Approximate values from a learned model for known or invented materials (not calculations)

ML-r2SCAN+rVV10 shifted to the HSE06 gap run on ZnCd₃As₆P₂F₄₈ in P-1, No. 2 finished: estimated onset–gap separation (E_onset − E_gap) = 0.524 eV
ML-r2SCAN+U shifted to the HSE06 gap run on ZrWO₄ in I4₁/amd, No. 141 finished: estimated onset–gap separation (E_onset − E_gap) = 0.723 eV
ML-r2SCAN+rVV10 shifted to the HSE06 gap run on Ca₅Si₂S₂ in Cmce, No. 64 finished: estimated onset–gap separation (E_onset − E_gap) = 0.179 eV
ML-r2SCAN shifted to the HSE06 gap run on melilite-type Y₂Be₂SiO₇ finished: estimated onset–gap separation (E_onset − E_gap) = 0.168 eV
ML-r2SCAN shifted to the HSE06 gap run on Ac(OK)2Br in P21/m finished: estimated onset–gap separation (E_onset − E_gap) = 0.526 eV
ML-r2SCAN+rVV10 shifted to the HSE06 gap run on K₂Th₂Se₅ in Cmce, No. 64 finished: estimated onset–gap separation (E_onset − E_gap) = 0.573 eV
ML-r2SCAN+U shifted to the HSE06 gap run on Ba₃Be₄V₂Cr₄Cd₈O₄₂ in Pm, No. 6 finished: estimated onset–gap separation (E_onset − E_gap) = 0.074 eV
ML-r2SCAN shifted to the HSE06 gap run on Ce(EuN₂)F in Cmcm, No. 63 finished: estimated onset–gap separation (E_onset − E_gap) = 0.102 eV
ML-r2SCAN shifted to the HSE06 gap run on BaZr(VO₄)₂ in C2/m, No. 12 finished: estimated onset–gap separation (E_onset − E_gap) = 0.241 eV
ML-r2SCAN+rVV10 shifted to the HSE06 gap run on Cs₂MgGeSe₄ in P2₁, No. 4 finished: estimated onset–gap separation (E_onset − E_gap) = 0.173 eV
ML-r2SCAN+U shifted to the HSE06 gap run on K7CrCoO8 in C2 finished: estimated onset–gap separation (E_onset − E_gap) = 0.038 eV
ML-r2SCAN+rVV10 shifted to the HSE06 gap run on KYGeCl₆ in P-31c, No. 163 finished: estimated onset–gap separation (E_onset − E_gap) = 0.002 eV
ML-r2SCAN shifted to the HSE06 gap run on Na3NbPtRh3O10 in Pmm2 finished: estimated onset–gap separation (E_onset − E_gap) = 0.141 eV
ML-r2SCAN shifted to the HSE06 gap run on RbSbGe₂S₆ in P2₁, No. 4 finished: estimated onset–gap separation (E_onset − E_gap) = 0.134 eV
ML-r2SCAN+rVV10 shifted to the HSE06 gap run on K₃Na₃Bi₂Se₆ in P6₃/mmc, No. 194 finished: estimated onset–gap separation (E_onset − E_gap) = 0.265 eV
ML-r2SCAN+rVV10 shifted to the HSE06 gap run on Na₂PbMgSe₄ in Pmmn, No. 59 finished: estimated onset–gap separation (E_onset − E_gap) = 0.194 eV
ML-r2SCAN+rVV10 shifted to the HSE06 gap run on C17H10BrN3O2 in P-1 finished: estimated onset–gap separation (E_onset − E_gap) = 0.057 eV
ML-r2SCAN shifted to the HSE06 gap run on lanthanum oxyselenide in P6₃/mmc, No. 194 finished: estimated onset–gap separation (E_onset − E_gap) = 0.434 eV
ML-r2SCAN+U shifted to the HSE06 gap run on BaCo2V2O8 in R-3 finished: estimated onset–gap separation (E_onset − E_gap) = 0.122 eV
ML-r2SCAN shifted to the HSE06 gap run on CuGaAsS in R3m finished: estimated onset–gap separation (E_onset − E_gap) = 0.203 eV
ML-r2SCAN shifted to the HSE06 gap run on BaSn(TaO₄)₂ in C2/m, No. 12 finished: estimated onset–gap separation (E_onset − E_gap) = 0.333 eV
ML-r2SCAN shifted to the HSE06 gap+SOC run on BiInCl₆ in R-3, No. 148 finished: estimated onset–gap separation (E_onset − E_gap) = 0.104 eV
ML-r2SCAN+U shifted to the HSE06 gap run on CuV₅(SO₄)₆ in P1, No. 1 finished: estimated onset–gap separation (E_onset − E_gap) = 0.004 eV
ML-r2SCAN+rVV10 shifted to the HSE06 gap run on C₄H₄BrAu₃N₆ in P-1, No. 2 finished: estimated onset–gap separation (E_onset − E_gap) = 0.102 eV